Estimates, from a fitted model

Columns: ML-estimated average volume per atom [Å³]; ML-estimated linear thermal expansion coefficient [ppm/K]
NaO₄ScSi | 11.8, 9.4
GdPPt | 19.1, 10.5
Ca2B5ClO9 | 11.2, 13.6
Ba₅Ho₈Zn₀.₈Ni₃.₂O₂₁ | 13.8, 11.8
K2SnHgTe4 (I-42m) | 34, 30.5
NaSi₀.₂₉Ge₀.₇₁ | 25, 31.5
Y₃Te₄O₁₂F | 15.6, 13.1
SrFe₂As₃H₃O₉ | 12.8, 13.8
Ge₆Mg₅Tb₄ | 21, 14.3
SbW₂S₂ | 19.2, 8.5
PrGaSn | 25, 14.8
V3P3Pd4 | 13.7, 12.7
PrSiPd₃ | 17.4, 12.6
Ga₁₉Co | 17.7, 19.8
Zn₃Bi₂TeO₉ | 13.2, 10.2
Ba₂ErPdO₆ | 14.4, 9.6
Ba₂ZrCu₃S₅ (C2/m, #12) | 21, 14.8
BaSrSiO₄ (P2₁2₁2₁, #19) | 14.8, 13.9
MnPH8N3O4 (P21/c) | 8.9, 20.6
Sr2MgP2 | 27, 13.2
HoRhN₂ | 12.0, 7.6
InH₂SeNO₇ | 12.2, 27.1
Sr₂AgO₂F | 18.7, 11.0
Ba3Ga2NiCl2O6 | 17.6, 13.8
K₃Sm₃H₂S₇O₂₈ | 13.0, 20.4
Ta0.051Ti0.82Al1.08As0.049 | 16.2, 11.4
CsNdCdSe₃ | 32, 19.4
LiMnSb | 22, 18.1
Ba₁₃Ca₈Ge₆As₂₂ | 29, 14.4
ONa₂Ta₆Br₂N₂ | 16.8, 13.0
Cu2NiSi | 11.4, 14.8
Sr6Mn5O16 | 12.0, 11.3